ML-HSE06 hybrid DFT predicts that BiNi(OH)Ge₂·5H₂O (space group Cm) has a predicted band gap of 3.47 eV. ML-r2SCAN meta-GGA predicts that RuB₂ on top of BeTe(001) has an interface energy of 1.76 J/m². ML-r2SCAN+rVV10 predicts that the monolayer MoTe₂/Al(111) interface has a unrelaxed work of separation of 0.43 J/m². ML-r2SCAN meta-GGA gives Ca₃Mg₄ScGa₇Ag (space group P4/mmm) a mean linear thermal expansion at 300 K of 18.7 ppm/K. ML-r2SCAN meta-GGA gives a film of crystalline V₃Ru on amorphous HfSiO₄, with 2 interfacial O atoms per nm² (remark: a learned potential made the glass; this method failed a lab check) an effective work function of 4.23 eV. ML-r2SCAN meta-GGA predicts that amorphous Si43La32Mg25 oxide (remark: a learned potential made the glass) has a formation energy of -3.23 eV/atom. ML-r2SCAN+rVV10 gives a neutral Au vacancy in K2AuBi (space group Cmcm) (Au-rich) a formation energy of 1.16 eV. ML-r2SCAN meta-GGA predicts that InAl2BS6 (space group P31) has a bulk modulus of 40.1 GPa. ML-HSE06 with spin–orbit coupling gives InₓGa₁₋ₓAs (x = 0.3125)/In₀.₂₅Al₀.₁₈₇₅Ga₀.₅₆₂₅As grown on GaSb(001) (remark: this method failed a lab check) an electron barrier from the first layer into the second of 0.25 eV. ML-r2SCAN with HSE06's shift gives a-TiSi (atomic ratio Ti:Si = 78:22) (remark: a learned potential made the glass; this method failed a lab check) a predicted Tauc gap of 2.98 eV. ML-r2SCAN meta-GGA gives ScZnIn₃Se₆ (space group P2₁/c) an electronic permittivity by r2SCAN of 9.0. ML-r2SCAN on a learned potential's paths predicts that Ba migration by the interstitial mechanism in Ba3PdGa2 (space group C2/c) (path: the easiest) has a migration barrier of 0.23 eV. ML-r2SCAN+rVV10 gives Ba₂La₆In₈Ir₃Pt (space group P4mm) a shear modulus of 22.8 GPa. ML-r2SCAN+rVV10 gives melt-quenched amorphous Hf₂₀.₈Bi₈.₂Sc₆.₈O₆₄.₂ (remark: a learned potential made the glass) a density of 8.45 g/cm³. ML-r2SCAN+rVV10 gives a Be(0001) coating on Pb-terminated tetragonal perovskite-structured PbTiO₃(100) (remark: this method failed a lab check) a work of separation of 0.64 J/m². ML-r2SCAN+rVV10 gives C₁₅H₁₉SO₄ (space group P1̄) a hole mass of 9.9 m_e.